Surrogate-model predictions

silicon, nearest-neighbour pair of a vacancy left by a missing Si atom and the Al-on-Si substitution / ML-HSE06 / energy lowering upon pairing, Al_Si(-1) + v_Si(0) → Al_Si–v_Si(-1): 1.2 eV
zinc-blende InP, arsenic atom occupying an indium site paired with carbon in place of one phosphorus atom / ML-predicted HSE06 / binding energy (positive if they attract) (Fermi level at mid-gap): 0.88 eV
zinc-blende SiGe, complex of a F_i interstitial and an O_i interstitial, an ordered alloy / ML-HSE06 / binding energy (positive if they attract) (F_i(+1) + O_i(0) → F_i–O_i(+1)): 0.53 eV
wurtzite AlN, Be_Al-Cr_i complex / estimated HSE06 / binding energy (positive if they attract) (between neutral defects): 4.26 eV
4H-SiC (space group P63mc), Cl_C-Ni_i complex / estimated HSE06 / binding energy (positive if they attract) (Fermi level at the conduction band's bottom): 0.98 eV
monoclinic HfO2 (space group P21/c), nearest-neighbour pair of Be substituting for Hf and K substituting for Hf / surrogate HSE06 / binding energy of the -4 complex: 0.84 eV
InGaZnO4 (space group P2/m), one Zn atom in place of a host Ga atom immediately neighbouring P at a site normally held by Zn, an ordered alloy / ML-estimated HSE06 / binding energy (positive if they attract) (Fermi level at the conduction band's bottom): 0.55 eV
quartz (SiO2) (space group P3221), Sb_Si substitutional defect directly beside one Cd atom in place of a host Si atom / surrogate HSE06 / binding energy for all-neutral constituents: 4.45 eV